Estimates from a network trained on simulations for possibly hypothetical materials (not simulated directly):

P-3m1 Co2AlSi2(0001) on R-3m CuAlO2(01-12) by ML-r²SCAN+rVV10 with HSE06 band edges (remark: this method failed a lab check) => electron barrier 1.50 eV
Fm-3m CdO(100)/P6_3/mmc Li3As(0001) interface by ML-r²SCAN+rVV10 with HSE06 band edges => valence offset (film less substrate) -1.55 eV
TlCaTeBr (R3m), (01-12) surface by ML-r²SCAN+rVV10 => ionization potential 5.07 eV
Al3Ca7Mg7N4Sc3 (02-21) surface (#146) by ML-r²SCAN+rVV10 => surface energy 0.98 J/m²
SrHfO3/BaSnO3 heterojunction (substrate: BiAl0.5Y0.5O3(001)) by an ML model of a dielectric-dependent hybrid + spin-orbit coupling (remark: this method failed a lab check) => hole barrier from the first layer into the second 0.34 eV
GdSbBr6 (C2) by ML-HSE06 hybrid DFT => predicted band gap 3.71 eV
BaCaGe (0 0 1) surface (#62), from the bulk band edges by ML-HSE06 hybrid DFT => ionization potential 2.24 eV
Na(110) on SnO2(100) (rutile structure) by ML-r²SCAN+rVV10 with HSE06 band edges => electron barrier -0.74 eV